In7Cu7Ag2As10Se7 (P21) was studied in ML-r2SCAN+rVV10 (remark: without LO-TO splitting), where its top zone-centre optical mode equals 257 cm^-1.